ML-r2SCAN+rVV10 gives C$_{12}$H$_{10}$Br$_{3}$N$_{3}$O$_{2}$ (P-1, #2) a m$_{h}$ of 7.1 m_0.
ML-r²SCAN gives the strontium zirconium beryllium nitride SrZr$_{8}$Be$_{7}$N$_{16}$ (C2/m, #12) a m$_{h}$ of 1.07 m_0.
ML-r2SCAN+rVV10 gives the rubidium sodium plutonium chloride RbNaPuCl$_{6}$ (P-31c, #163) a m$_{h}$ of 17.9 m_0.
ML-r²SCAN predicts that Ga2WSe4 (C2/c) has a m$_{h}$ of 1.09 m_0.